Estimates only: a machine-learned model predicted what each named method would give, and no value below is a calculation or measurement. Some random noise has been added.

Checked the ML-HSE06 binding energy (drop in energy from two distant neutral defects to one neutral pair) for Hf substituting for Si adjacent to Co on a host lattice site in silicon and got 1.6 eV.
Question: For the complex formed when an extra S atom between lattice sites joins a complex of one vacancy and four C on adjoining lattice sites in germanium (remark: all defects neutral), what is the interstitial-to-cluster binding energy in ML-HSE06? Answer: about 3.1 eV.
As for a defect pair in Si with substitutional N next to a single Bi atom replacing Si, the binding energy (neutral pair relative to its separate neutral parts, positive if bound) with ML-HSE06 comes out at about 1.87 eV.
Here the neutral-pair binding energy (positive when the pair is more stable than its separate neutral parts) for the nearest-neighbour configuration of the H interstitial and Pd on the Ge sublattice in SiGe (F-43m) is given by ML-HSE06 as about 2.17 eV.
Next is N occupying one Ge site and Al occupying one Si site side by side in SiGe (F-43m), where ML-HSE06 puts the neutral-pair binding energy (positive when the pair is more stable than its separate neutral parts) at 2.1 eV.
